# Properties predicted by machine learning

crystal  space group  method  result
MgCdO₂  R3̄m  ML-r2SCAN+rVV10  net moment 0.000 μB per atom
Ti₄SiAsN₂  P6̄m2  ML-r²SCAN  absorption of a small sphere in water (700 to 1350 nm) 4.78 μm²/μm³